| compound | space group | functional | elastic constant (C12) [GPa] |
|---|---|---|---|
| monoclinic MgZn2O3 | Cc | ML-DFT (r2SCAN) | 113 |
| ZnFe5Ge2 | Immm | ML-DFT (r2SCAN) | 106 |
| ScB4 | P4/mbm | ML-DFT (r2SCAN) | 94 |
| monoclinic Rb2Ho3TlSe6 | C2/c | ML-r2SCAN+rVV10 | 20 |
| rhombohedral PtP4 | R-3m | ML-DFT (r2SCAN) | 70 |
| tetragonal EuCo2Si2 | I4/mmm | ML-DFT (r2SCAN) | 66 |
| tetragonal gold(I) bromide (AuBr) | I4_1/amd | ML-r2SCAN+rVV10 | 14 |
| orthorhombic Y2Pt3Si | Fdd2 | ML-DFT (r2SCAN) | 107 |
| C12H24N2F6Te2V | P1 | ML-r2SCAN+rVV10 | 9 |
| tetragonal Y7P7S6O46 | I4_1/amd | ML-DFT (r2SCAN) | 47 |
| monoclinic Ca6Y2Al2AgPt16 | Cm | ML-DFT (r2SCAN) | 97 |
| spinel magnesium indium selenide | - | ML-r2SCAN+rVV10 | 53 |
| monoclinic BaLaAlSnO6 | Pc | ML-r2SCAN+U and HSE06 | 114 |
| Cd5Pt9Si7 | P-6 | ML-DFT (r2SCAN) | 129 |
| hexagonal Tm3NiFeS7 | P6_3 | ML-DFT (r2SCAN) | 38 |
| tetragonal Ti2CoPt9 | P4/mmm | ML-DFT (r2SCAN) | 200 |